## C12H11ClO4S (No. 2)
ML-r²SCAN + SOC results
linear spin-splitting coefficient of the conduction band: 0.0000 eV Å

## C13H18ClSO (No. 2)
ML-r²SCAN + SOC results
linear spin-splitting coefficient of the conduction band: 0.0000 eV Å

## C2H2P4O3 (No. 14)
ML-r²SCAN + SOC results
linear spin-splitting coefficient of the conduction band: 0.0000 eV Å

## ZnCa2O2I2 (No. 139)
ML-r²SCAN + SOC results
linear spin-splitting coefficient of the conduction band: 0.0000 eV Å

## Sr2Mg5Si8O22F2 (C2/m)
ML-r²SCAN + SOC results
linear spin-splitting coefficient of the conduction band: 0.0000 eV Å

## CsRbNaCuCl4 (Fddd)
ML-r²SCAN + SOC results
linear spin-splitting coefficient of the conduction band: 0.0000 eV Å

## FrCs2BS3 (Pmmn)
ML-r²SCAN + SOC results
linear spin-splitting coefficient of the conduction band: 0.0000 eV Å

## TiCd2SiO6 (No. 225)
ML-r²SCAN + SOC results
linear spin-splitting coefficient of the conduction band: 0.0000 eV Å

## Pd3Sr2O8 (No. 12)
ML-r²SCAN + SOC results
linear spin-splitting coefficient of the conduction band: 0.0000 eV Å

## BaLi2CsCl5 (No. 123)
ML-r²SCAN + SOC results
linear spin-splitting coefficient of the conduction band: 0.0000 eV Å

## C8H11Si5 (No. 2)
ML-r²SCAN + SOC results
linear spin-splitting coefficient of the conduction band: 0.0000 eV Å

## Ca3S2Cl2 (No. 12)
ML-r²SCAN + SOC results
linear spin-splitting coefficient of the conduction band: 0.0000 eV Å

## RbPaNb2O8 (P-3m1)
ML-r²SCAN + SOC results
linear spin-splitting coefficient of the conduction band: 0.0000 eV Å

## ordered Cs0.75Na0.25F (No. 65)
ML-r²SCAN + SOC results
linear spin-splitting coefficient of the conduction band: 0.0000 eV Å

## Lu4Au2O9 (Pbcn)
ML-r²SCAN + SOC results
linear spin-splitting coefficient of the conduction band: 0.0000 eV Å

## Te3Se3S4Cl4 (No. 12)
ML-r²SCAN + SOC results
linear spin-splitting coefficient of the conduction band: 0.0000 eV Å

## MnSbO2Br (No. 63)
ML-r²SCAN + SOC results
linear spin-splitting coefficient of the conduction band: 0.0000 eV Å

## C5H9NS2 (No. 2)
ML-r²SCAN + SOC results
linear spin-splitting coefficient of the conduction band: 0.0000 eV Å

## Cs2PbO6H6 (No. 148)
ML-r²SCAN + SOC results
linear spin-splitting coefficient of the conduction band: 0.0000 eV Å

## Zn2CsNaAs2 (No. 164)
ML-r²SCAN + SOC results
linear spin-splitting coefficient of the conduction band: 0.0000 eV Å

## Ca6As2PBr3 (No. 12)
ML-r²SCAN + SOC results
linear spin-splitting coefficient of the conduction band: 0.0000 eV Å

## MgGe2Se5 (C2/m)
ML-r²SCAN + SOC results
linear spin-splitting coefficient of the conduction band: 0.0000 eV Å

## ZnSrPF (No. 129)
ML-r²SCAN + SOC results
linear spin-splitting coefficient of the conduction band: 0.0000 eV Å

## ZnNa6F8 (No. 225)
ML-r²SCAN + SOC results
linear spin-splitting coefficient of the conduction band: 0.0000 eV Å